Properties predicted by machine learning (not simulated directly):

Calculations on a neutral Ge vacancy in SrFe2SiGe (I4/mmm) (Ge-rich) with ML-r2SCAN yield an E_form of 2.7 eV.
With ML-r2SCAN, we obtain for a neutral nitrogen vacancy (V_N) in NbCr2N (Cmmm, no. 65) (N-rich) an E_form of 3.0 eV.
With ML-r2SCAN, we obtain for a neutral platinum vacancy (V_Pt) in LaPt4Zn6 (P-6m2, no. 187) (Pt-rich) an E_form of 1.5 eV.
Calculations on a neutral Ge vacancy in Rh2Ge (Pnma) (Ge-rich) with ML-r2SCAN yield an E_form of 3.0 eV.
Calculations on a neutral fluorine vacancy (V_F) in CaTiF6 (C2/m, no. 12) (F-rich) with ML-r2SCAN yield an E_form of 5.4 eV.
Calculations on a neutral lanthanum vacancy (V_La) in MoLa2 (P6/mmm, no. 191) (La-rich) with ML-r2SCAN yield an E_form of 1.8 eV.
With ML-r2SCAN, we obtain for a neutral yttrium vacancy (V_Y) in YNb6Sn6 (P6/mmm, no. 191) (Y-rich) an E_form of 3.7 eV.
With ML-r2SCAN, we obtain for a neutral barium vacancy (V_Ba) in Ba7HoAl16O32 (P1, no. 1) (Ba-rich) an E_form of 2.5 eV.
With ML-r2SCAN, we obtain for a neutral Ca vacancy in Ba2CaF6 (Immm) (Ca-rich) an E_form of 13.9 eV.
Calculations on a neutral germanium vacancy (V_Ge) in Ag2In2GeSe6 (Cc, no. 9) (Ge-rich) with ML-r²SCAN+rVV10 yield an E_form of 2.7 eV.
With ML-r2SCAN, we obtain for a neutral Zr vacancy in Zr2Mg3 (Cmce) (Zr-rich) an E_form of 1.9 eV.
With ML-r2SCAN, we obtain for a neutral oxygen vacancy (V_O) in Ca3IrO6 (R-3, no. 148) (O-rich) an E_form of 3.4 eV.
With ML-r2SCAN, we obtain for a neutral gold vacancy (V_Au) in Sr3SnPdAu (P-3m1, no. 164) (Au-rich) an E_form of 1.3 eV.
Calculations on a neutral silver vacancy (V_Ag) in YAg3As2 (C2/m, no. 12) (Ag-rich) with ML-r2SCAN yield an E_form of 0.1 eV.
With ML-r2SCAN, we obtain for a neutral rhodium vacancy (V_Rh) in RhLuZnAl (P4mm, no. 99) (Rh-rich) an E_form of 2.2 eV.
With ML-r2SCAN, we obtain for a neutral Ca vacancy in CaEuV3CoB4Rh8 (Amm2) (Ca-rich) an E_form of 2.9 eV.